Cmcm Pd3Te2(010) on R-3m CuInO2(11-20) | ML-r2SCAN+rVV10 (remark: this method failed a lab check) | interfacial work of separation: 1.14 J/m2
I-42d MgGeP2(001) with a Fd-3m TiW(100) [bcc (100)] overlayer | ML-r2SCAN+rVV10 (remark: this method failed a lab check) | interfacial work of separation: 3.82 J/m2
P6_3/mmc Sc2O2S(0001) with a Fm-3m Rb2TeCl6(110) overlayer | ML-r2SCAN+rVV10 (remark: this method failed a lab check) | interfacial work of separation: 0.23 J/m2
C2/m Y2Si2O7(010) with a P6_3/mmc LiNbO2(0001) overlayer | ML-r2SCAN+rVV10 (remark: this method failed a lab check) | interfacial work of separation: 2.11 J/m2
P4/mmm TaRu(101) with a Pbcn V2C(010) overlayer, lattice match 3 | ML-r2SCAN+rVV10 (remark: this method failed a lab check) | interfacial work of separation: 4.82 J/m2
Cmce LaOS(110) with a Pa-3 PdSb2(100) overlayer, lattice match 2 | ML-r2SCAN+rVV10 (remark: this method failed a lab check) | interfacial work of separation: 0.59 J/m2
F-43m ZnSe(110) with a R-3m BaGeF6(11-20) overlayer | ML-r2SCAN+rVV10 (remark: this method failed a lab check) | interfacial work of separation: 0.26 J/m2
Pnma NiSi(111) with a Pm-3n V3Si(110) overlayer, lattice match 2 | ML-r2SCAN+rVV10 (remark: this method failed a lab check) | interfacial work of separation: 5.23 J/m2
C2/m MgV2O6(001) with a Cmmm BiTi8O7(010) overlayer | ML-r2SCAN+rVV10 (remark: this method failed a lab check) | interfacial work of separation: 1.82 J/m2
P6_3/mmc Ti(10-11) with a Pm-3m TiIr3(100) overlayer | ML-r2SCAN+rVV10 (remark: this method failed a lab check) | interfacial work of separation: 6.74 J/m2
Fm-3m Ir(100) on Pnma AlO2H(100) | ML-r2SCAN+rVV10 (remark: this method failed a lab check) | interfacial work of separation: 0.72 J/m2
P6_3/mmc Ru(0001) with a Pm-3m MgPd(110) overlayer | ML-r2SCAN+rVV10 (remark: this method failed a lab check) | interfacial work of separation: 3.43 J/m2
F-43m BeS(110) on Pca21 Bi2MoO6(100) | ML-r2SCAN+rVV10 (remark: this method failed a lab check) | interfacial work of separation: 1.04 J/m2
P6_3/mmc BN(0001) with a F-43m AlP(110) overlayer | ML-r2SCAN+rVV10 (remark: this method failed a lab check) | interfacial work of separation: 0.24 J/m2
Fm-3m LiF(100) on Fddd Ag2SeO4(001) | ML-r2SCAN+rVV10 (remark: this method failed a lab check) | interfacial work of separation: 0.40 J/m2
Fm-3m HoN(100) with a Cmcm YGe3(010) overlayer | ML-r2SCAN+rVV10 (remark: this method failed a lab check) | interfacial work of separation: 1.55 J/m2
P6/mmm YSi2(10-11) on Pmmn Ag3Sn(100) | ML-r2SCAN+rVV10 (remark: this method failed a lab check) | interfacial work of separation: 1.44 J/m2
Fm-3m BaS(100) on P-4m2 CdZnTe2(100) [zincblende (110)], fit 2 | ML-r2SCAN+rVV10 (remark: this method failed a lab check) | interfacial work of separation: 0.37 J/m2
Pm-3m LaAlO3(110) with a Fd-3m La2Hf2O7(110) overlayer | ML-r2SCAN+rVV10 (remark: this method failed a lab check) | interfacial work of separation: 1.10 J/m2
Fm-3m Pd(111) on Fm-3m PbSe(100) | ML-r2SCAN+rVV10 (remark: this method failed a lab check) | interfacial work of separation: 1.81 J/m2
F-43m NbFeSb(110) with a F-43m BeSe(110) overlayer | ML-r2SCAN+rVV10 (remark: this method failed a lab check) | interfacial work of separation: 1.19 J/m2
P2/c GdTaO4(010) with a Fd-3m CoAl2O4(110) overlayer | ML-r2SCAN+rVV10 (remark: this method failed a lab check) | interfacial work of separation: 1.51 J/m2
P6_3/mmc WSe2(0001) with a F-43m ScNiBi(110) overlayer | ML-r2SCAN+rVV10 (remark: this method failed a lab check) | interfacial work of separation: 0.52 J/m2
P-6c2 BaTiSi3O9(0001) with a Fm-3m Mg2Ge(111) overlayer | ML-r2SCAN+rVV10 (remark: this method failed a lab check) | interfacial work of separation: 1.89 J/m2